compound & symmetry & theory & E_coh per atom [eV per atom] \\
\hline
HfGe₃O₈ & P1̄ & ML-r²SCAN & 5.66 \\